Compound  Symmetry  Case  Theory  Remark  Result
Ag5GaSn  C2/c, no. 15  -  ML-r²SCAN  -  bulk modulus 87 GPa
ZnGaCoO4  C2/c  -  ML-r2SCAN+U  -  electron band mass 0.79 mₑ
(102) Fe2RhP surface  I-4, no. 82  -  ML-r²SCAN  -  specific surface energy 1.64 J m⁻²
PbFe2(AsO4)2(OH)2  C2/m  (001) surface, from the bulk band edges  ML-HSE06  -  E_vac − E_VBM 7.83 eV
(100) CsNaAg2Te2 surface  C2/m, no. 12  -  ML-r2SCAN+rVV10  -  E_vac − E_VBM 2.64 eV
a-Tb0.7Hf0.3ON0.43/GaP  -  -  ML-r2SCAN with hybrid band edges  a learned potential made the glass; this method failed a lab check; 4f levels left out  conduction band offset (barrier for electrons) 0.89 eV
(20-1) Ac2MnO4 surface  P21/m, no. 11  -  ML-r²SCAN  -  E_vac − E_VBM 3.30 eV
Li4MgZr3N6  R-3m, no. 166  -  ML-HSE06  -  estimated band-gap energy 2.55 eV
In17Al18SnP36  Pm, no. 6  -  ML-r²SCAN  -  estimated band-gap energy 0.05 eV
RhO2 on SiGe(110)  -  -  ML-r²SCAN  -  interface energy E_int -5.58 J m⁻²
AuIn2(111)–single-layer BiOI interface  -  -  ML-r2SCAN+rVV10 with HSE06 band edges  this method failed a lab check  φ_Bn -0.44 eV
BaSc4Zn5  P4/mmm, no. 123  -  ML-r²SCAN  -  ΔE_f -0.31 eV atom⁻¹
BaY2Au  Cmcm, no. 63  -  ML-r²SCAN  -  estimated band-gap energy 0.00 eV
Ag(110) [Fm-3m]/BaZrO3(100) [Pm-3m] interface  -  -  ML-r2SCAN+rVV10 with HSE06 band edges  this method failed a lab check  φ_Bn 1.31 eV
Sc3AlB2Mo7O24  R-3, no. 148  -  ML-r2SCAN+U  -  modulus of elasticity in shear 100 GPa
Sc3CuIn  Cmcm, no. 63  -  ML-r²SCAN  -  modulus of elasticity in shear 40.0 GPa